At the ML-r²SCAN+rVV10 level, cubic AlP(100) grown on hexagonal YB₂(112̄0) shows a shortest interatomic distance across the interface of 2.01 Å.
At the ML-r²SCAN+rVV10 level, P63/mmc PtSn(10-10) on P63/m Nb3Se4(10-10) shows a shortest interatomic distance across the interface of 2.66 Å.
At the ML-r²SCAN+rVV10 level, P63/mmc Hf(0001) on P-421m BaS3(001) shows a shortest interatomic distance across the interface of 2.43 Å.
According to ML-r²SCAN+rVV10, cubic PbS(100) grown on cubic GaSb(100) has a shortest interatomic distance across the interface of 2.39 Å.
At the ML-r²SCAN+rVV10 level, cubic HfN(100) grown on monoclinic ScNbO₄(110), fit 2 shows a shortest interatomic distance across the interface of 2.02 Å.
At the ML-r²SCAN+rVV10 level, monoclinic MoO₂(010) grown on rhombohedral BaTiO₃(112̄0) shows a shortest interatomic distance across the interface of 1.86 Å.
At the ML-r²SCAN+rVV10 level, 4H SiC(112̄0) grown on hexagonal CdSe(101̄0) shows a shortest interatomic distance across the interface of 2.20 Å.
At the ML-r²SCAN+rVV10 level, tetragonal CuInS₂(110) grown on orthorhombic BiInO₃(010), fit 2 shows a shortest interatomic distance across the interface of 2.08 Å.
At the ML-r²SCAN+rVV10 level, Cmc21 WP2(010) on Pnnm RuP2(010) shows a shortest interatomic distance across the interface of 2.16 Å.
At the ML-r²SCAN+rVV10 level, tetragonal Cu₂ZnGeS₄(001) grown on tetragonal InGaAs₂(100) [zincblende (110)] shows a shortest interatomic distance across the interface of 2.33 Å.
According to ML-r²SCAN+rVV10, bcc Mo(100) grown on hexagonal CdS(101̄0) has a shortest interatomic distance across the interface of 2.45 Å.
At the ML-r²SCAN+rVV10 level, cubic Ca(110) grown on rhombohedral CsGeI₃(112̄0) shows a shortest interatomic distance across the interface of 2.82 Å.